Estimates, from a fitted model

Columns: ML-estimated ΔH_f [eV/at.]; ML-estimated volume per atom [Å^3]
CuMgF4 is -2.86 11.10
Li2Er2Ag2S5 is -1.52 20.2
Ag7SbS6 is -0.16 20.8
KCuPH12O10 is -1.32 9.32
BiTeF is -1.13 25.6
PtAs2O6F2 is -1.33 13.21
vanadium digermanide is -0.17 14.89
Ce7Zr2 is -0.07 31.0
CaTm2O4 is -3.75 13.55
monoclinic aluminium difluoride [P2_1/c] is -3.19 13.45
MnRu7 is -0.01 13.58
FeBi2 is 0.13 23.6
dysprosium diantimonide is -0.85 26.8
SrNaN is -0.38 18.84
HBrO3 is -0.25 12.95
tetragonal HCr4O8 [I4/m] is -2.06 9.51